Learned estimates of DFT results for possibly hypothetical materials

ML-r2SCAN+rVV10 run on monoclinic Na2PaZr2Se6 (C2/m) finished: estimated energy band gap = 0.00 eV
ML-r2SCAN+rVV10 run on a-Bi0.52Sb0.05Te0.24Se0.19 (remark: a learned potential made the glass) finished: mass per unit volume = 6.92 g/cc
ML-r2SCAN+rVV10 run on triclinic GeSn16Si16Te47 (P1) finished: bulk elastic modulus = 22.3 GPa
ML-r2SCAN run on trigonal Sc6HO (P-31c) finished: formation energy = -0.90 eV per atom